Surrogate-model predictions (not simulated directly).

formula  symmetry  theory  estimated band gap [eV]
Ag1 Ba1 S1 Sc1 Te2  Cmcm  ML-r2SCAN+rVV10  0.75
Ag1 Bi2 Ga1 Pb1 Se5 Te1  Cc  ML-r2SCANh  1.52